Estimates, from a fitted model

ML-estimated lattice constant a [Å]:
KPd (P4̄3n) = 6.216
Pt₀.₀₃₅₈Si₀.₆₈₀₂Ag₀.₉₈₉₄O₀.₂₉₄₆ (Pm3̄m) = 6.61
NaLaLiNbO₅ (P4/nmm) = 5.681
Hf₂Al₄C₅ (R3m) = 3.263
Mg₄Ni₇As₆ (Im3̄m) = 7.33
BaTm₂PdO₅ (P4/mbm) = 6.70
KCdAs (P4/nmm) = 4.544
K₃Si₂P₃O₁₃ (P6̄2m) = 8.35
Tm₀.₈₆Dy₀.₁₄Al₂ (Fd3̄m) = 8.05
Sc0.4B1.6O3 (Ia-3) = 9.40
Y₅Tl₃ (P6₃/mcm) = 8.66
LuFe₁.₅₈Ni₀.₄₂Si₂ (I4/mmm) = 3.872
Gd2YO2 (I4/mmm) = 4.142
BaMnSn (P4/nmm) = 4.746
BaFeSO (P6₃mc) = 5.103
CaTi₄Cd₃O₁₂ (Im3̄) = 7.18
Rb3Sc2Cl9 (R-3c) = 8.36
Ga₁.₉Ni₀.₁Ru₂O₇ (Fd3̄m) = 9.17
KGd2V2Cr2O5 (P4/mmm) = 3.744
CeV₆Sn₆ (P6/mmm) = 5.826
SrLi₇Nd₂B₁₅O₃₀ (R32) = 11.70
ScHO (Fm-3m) = 4.781
Al₂CdAg₃ (R3̄m) = 4.516
TbCr₃H₆Cl₃O₆ (P3̄m1) = 6.70
CsFeI₃ (I4/mmm) = 8.60
Sc₂Cu₀.₈₁Zn₀.₁₉Se₄ (Fd3̄m) = 11.60
Ca₀.₈Sr₀.₂Co₁.₉₂As₂ (I4/mmm) = 3.995
Ca₃.₃₅Ce₀.₀₃₃Pr₀.₆₂₇Bi₃ (I4̄3d) = 10.23
Rb₂MnSb₆ (Fm3̄m) = 9.91
Y₄Ga₁₂Ni (Im3̄m) = 8.29
SrAsO₃ (Pm3̄m) = 4.728
B₁₅CaDy₂Na₇O₃₀ (R32) = 13.26